These calculated values have been blurred a little, so none is exact.

Note on the Al–Mn complex (Al_{Ga}–Mn_{Ga}) in GaN: association energy for Fermi level at the conduction band minimum (positive if bound) with approximate HSE is about 0.10 eV.
Approximate r²SCAN | migration of the In_{Ta}–V_{Ta} pair in Ta (Im-3m, bcc) | highest saddle-point energy for solute jumps | 1.04 eV
The approximate r²SCAN number for the segregation energy from bulk In0.5Ga0.5As of bismuth sitting on arsenic or phosphorus sites where the In0.5Ga0.5As layer meets the underlying InP(001) (1.43×10¹⁴ per cm²) is 0.02 eV.
In approximate r²SCAN, the migration barrier in all three dimensions associated with migration of the Br interstitial in GeO2 (P42/mnm, rutile, charge state -1) is about 1.0 eV.
For migration of the Nb_{Sn}–V_{Sn} pair in SnO2 (P42/mnm, rutile, charge state -3), the approximate r²SCAN migration energy along [0 0 1] is 3.2 eV.
Approximate HSE predicts the barrier to migration along the (0 0 1) plane for migration of the Mn interstitial in LiTaO3 (R3c, rhombohedral, charge state +3, unpaired electrons: 4) to be about 1.7 eV.
Note that the approximate r2SCAN+rVV10 with HSE06 band edges barrier height for electrons going from the substrate to the film for a NaYS2(10-14)/Ba3MgNb2O9(01-11) heterostructure is about 0.85 eV.
At the approximate HSE level, the association energy for S_{O}^{••••} + H_{i}^{•} -> (S_{O}-H_{i})^{•••••} (positive if bound) for the S–H complex (S_{O}–H_{i}) in β-Ga2O3 (remark: S_O–H_i(+5) may not be converged; the host may rearrange around S_O–H_i(+5); S_O(+4) may not be converged; the host may rearrange around S_O(+4)) is -1.5 eV.
